Estimates, from a fitted model

compound | ML-estimated static dielectric constant
As$_2$Cl$_8$O$_3$Ti is 6.0
CaGe$_{0.92}$Pb$_{0.08}$TiO$_5$ is 60
AlBa$_4$N$_3$O (Pbca, No. 61) is 24.4
ClO$_2$Ta is 29.8
MgNb$_2$O$_8$Ti is 24.9
Nb$_{0.39}$O$_{15}$Sr$_5$Ta$_{3.61}$ (P-3m1, No. 164) is 34.7
GeMgP$_2$ is 10.8
Ge$_3$HfO$_9$Sr is 9.5
CsO$_{12}$P$_3$Te$_2$ is 12.6
Ba1.88Sr0.12DyNbCe0.018O6.04 is 40.8
HfO$_4$Zn$_2$ is 13.2
MgO$_8$Ta$_2$Ti is 27.5
H$_2$In$_3$Pr$_3$S$_{10}$ is 16.9
O$_6$RhSbTi is 19.0
BeIF is 4.95
Sr2Ni0.31Zn0.69TeO6 is 14.2
NaCl$_{0.9}$Br$_{0.1}$ is 5.9
PbSiSO6 is 22.1
Ba$_2$CaGe$_2$O$_7$ is 10.3
MgO$_9$P$_2$Sr$_3$ is 10.7
KTi2BiSe6 is 33.3
O$_6$Si$_2$Sn is 6.7
BaZnI4 is 7.2
In$_2$Te$_{2.86}$Se$_{0.14}$ is 15.2
B$_3$O$_{10}$Pb$_4$Y is 26.7
As$_2$Mg is 13.3
Br$_2$Li$_2$MoO$_5$Se is 6.8
Br4CeH4O4Rb2 is 6.4
O$_7$Se$_2$Tm$_2$ is 11.1
ClPd is 8.2
Ba1.92Nd0.04Ce0.04Mg0.6Fe0.4Ge2O7 (P-421m) is 9.7
Ba$_2$YbNb$_{0.8}$Ta$_{0.2}$Ce$_{0.018}$O$_{6.04}$ is 33.9